Estimates, from a fitted model

For each compound: ML-estimated forbidden gap [eV]; ML-estimated high-frequency dielectric constant; ML-estimated dielectric constant
Na2Ce0.98V0.02AlSe4: 2.3 4.63 11.5
Sn3.85Si0.15P2.65: 0.70 21.1 38.4
Ca5TiS4Se3: 1.5 6.0 15.1
LiZnP0.98As0.02S4: 3.3 4.69 7.9
Eu2IrCaO6 (P21/c, #14): 1.1 6.9 17.2
YGeO3: 4.9 3.62 10.5
Ca2TaVFe2O10: 2.0 4.30 22.9
ZnS0.86Se0.14: 3.3 5.3 8.6
P0.8Si0.2: 1.1 10.3 12.4
CI3.9Br0.1: 2.1 5.2 5.4
MgAgAs-type ErSbPt: 0.14 17.0 18.6
Rb2NiC2: 2.1 5.1 10.2
Tl3V0.9P0.1O4: 2.6 5.00 19.8
Mn2Ag2H2O9: 1.3 6.6 11.0
CaCrSe4: 1.0 8.3 13.4
RbSmTe2: 2.2 6.0 11.4
Ca0.9Cd0.1F2: 9.7 2.08 7.5
Mg5Rb2Sb4: 1.2 7.5 13.1
Ho2ZnS4: 2.8 5.4 11.7
Na2MgS2: 3.9 3.53 8.7
Nb2Zn3S9: 2.0 6.5 11.0
Zr0.1Hf0.9Cs2PbSe4: 1.7 5.7 18.4
Sr3Si(SbSe4)2: 1.4 7.6 23.4
Ba0.9Pb0.1Cl2: 5.8 3.08 9.3